Values estimated by a neural network for materials that may not exist:

Calculations on an amorphous SiO₂–HfO₂ dielectric stack incorporating an interlayer of antimony oxide with ML-DFT (r2SCAN) (remark: a learned potential made the glass; this method failed a lab check; the HfO2 is largely crystalline) yield a threshold voltage shift of -0.272 V.

Calculations on Ce5Si3 [P63/mcm] with ML-DFT (r2SCAN) yield a bulk modulus B of 50.5 GPa.

With ML-DFT (r2SCAN), we obtain for the Tc impurity in Au at T = 550 K a grain boundary segregation free energy of -0.11 eV.

Calculations on HgCsSbBr₆ [P312, #149] with ML-r²SCAN+rVV10 yield a conduction-band effective mass of 0.99 m_0.

Calculations on bilayer NbNi2Te3 with ML-r²SCAN+rVV10 (remark: this method failed a lab check) yield an interlayer separation energy of 0.357 J/m^2.

With ML-DFT (r2SCAN), we obtain for Sr2RhPaO6 [Fm-3m] a conduction-band effective mass of 3.0 m_0.

Calculations on Ga₉In₃Th₂Cs₄S₂₁ [Pnma, #62] with ML-r²SCAN+rVV10 yield a conduction-band effective mass of 1.36 m_0.

Calculations on YGeSi [Cmcm] with ML-DFT (r2SCAN) yield a heat of formation of -0.61 eV atom⁻¹.